Estimated by a model fitted to DFT

Formula & Functional & Remark & Ideal work of separation (W$_{sep}$) [J m⁻²] \\
\hline
film of ZrW$_{2}$ (110) on YF$_{3}$ (010) & ML-estimated r2SCAN+rVV10 & this method failed a lab check: work of separation & 1 \\
film of ZrSi$_{2}$ (001) on Bi$_{4}$Se$_{3}$ (0001) & ML-estimated r2SCAN+rVV10 & - & 0.7 \\
film of Lu$_{2}$O$_{3}$ (100) on PbTe (100) & ML-estimated r2SCAN+rVV10 & - & 0.8 \\
film of NiGe (101) on CaBr$_{2}$ (110) & ML-estimated r2SCAN+rVV10 & this method failed a lab check: work of separation & 0.4 \\